BaZnBe2F8 (C2/m) by ML-HSE06 hybrid DFT => ε_inf 2.00
FrTaBF8 (Cm) by ML-r2SCAN meta-GGA => mh* 43 m_e
Ba7PaGeBi2P3 (P-1) by ML-r2SCAN+rVV10 => static relative permittivity 23.5
Li2CeCl6 (P4_2/mnm) by ML-r2SCAN meta-GGA => CBM effective mass 47 m_e